Estimated by a model fitted to DFT

ML-HSE06 run on cubic CaF2 (space group Fm-3m, No. 225), Cu–K complex (Cu_i–K_i) finished: Eb ((Cu_i–K_i) (q = +3) from Cu_i (q = +2) + K_i (q = +1), > 0 is attractive) = -0.68 eV
surrogate HSE06 run on β-Ga2O3, Mo–Y complex (Mo_Ga–Y_Ga) finished: Eb ((Mo_Ga–Y_Ga) (q = +1) from Mo_Ga (q = +1) + Y_Ga (q = 0), > 0 is attractive) = 0.06 eV
surrogate HSE06 run on zinc-blende AlAs, K–Mn complex (K_i–Mn_i) finished: Eb ((K_i–Mn_i) (q = +3) from K_i (q = +1) + Mn_i (q = +2), > 0 is attractive) = -0.54 eV
ML-predicted HSE06 run on α-quartz SiO2, P–Zn complex (P_Si–Zn_Si) (remark: shallow levels aren't counted) finished: charge-state transition level (0/+) referenced to the VBM = 0.86 eV
ML-estimated HSE06 run on corundum (Al2O3), Li–Lu complex (Li_Al–Lu_Al) finished: Eb ((Li_Al–Lu_Al) (q = -2) from Li_Al (q = -2) + Lu_Al (q = 0), > 0 is attractive) = 0.23 eV
ML-HSE06 run on zinc-blende Si0.5Ge0.5, B–Pd complex (B_Ge–Pd_Ge), chemically ordered alloy finished: Eb ((B_Ge–Pd_Ge) (q = 0) from B_Ge (q = -1) + Pd_Ge (q = +1), > 0 is attractive) = 0.29 eV
estimated r²SCAN run on tetragonal ZrO2 (space group P4_2/nmc, No. 137), Au hopping between interstitial positions, tetragonal, +1 charge state finished: migration barrier = 1.5 eV
ML-predicted HSE06 run on C (space group Fd-3m), interstitial Cl next to interstitial Fe (remark: shallow levels aren't counted) finished: charge-state transition level (0/+) referenced to the VBM = 3.43 eV